- Y2XeBr7 (P21/m): ML-r2SCAN+rVV10 vibrational free energy (100 K) 10.4 meV/atom
- Ca2GeSnO6 (P21/c): ML-r²SCAN hole polaron mass 8.7 m_e
- Rb6Bi4O9 (rubidium bismuth oxide) (#2): ML-r2SCAN + SOC r2SCAN gap with the coupling 2.82 eV
- PTe (P-3m1): ML-r2SCAN+rVV10 absorption of a small sphere in water (400 to 700 nm) 7.09 μm²/μm³
- Zn12Cu3Ni6AgIr2 (Cm): ML-r²SCAN elastic constant (C12) 120 GPa
- MgRhCuCdSb2 (#9): ML-r2SCAN+rVV10 interband ε2 (3 eV) 15.2
- InSb(As2O7)2 (#13): ML-r2SCAN shifted to the HSE06 gap direct absorption at 589 nm 0.0 per μm
- LiBiO(CrO4) (#15): ML-r2SCAN + SOC valence spin splitting coefficient α 0.0000 eV Å
- LaAl4Te9 (lanthanum aluminum telluride) (#113): ML-r2SCAN+rVV10 and r2SCAN largest harvesting figure 0.23 GPa
- SbOF3 (P41): ML-r2SCAN+U mean phonon frequency 336 cm-1
- Y-Mn-Al-Ga compound Y8Mn4Al3Ga9 (#5): ML-r²SCAN absorption of a small sphere in water (400 to 700 nm) 15.5 μm²/μm³
- Pt(001) bonded to rock salt-structured KBr(001): ML-r2SCAN+rVV10 (remark: this method failed a lab check) work of adhesion (at most twice the metal's surface energy) 0.61 J/m²